Output of a DFT surrogate:

Task: estimate the ML-r²SCAN+rVV10 with HSE06 band edges result for trigonal ZrS₂(0001) with a tetragonal Bi₂O₂Se(112) overlayer.
Answer: hole barrier from Bi₂O₂Se into ZrS₂ 1.04 eV

Q: What does ML-r²SCAN+rVV10 give for Ga(010) on anti-CdI2-structured Nb₂C(011̄2) (remark: this method failed a lab check)?
A: The ideal work of separation is 3.02 J/m².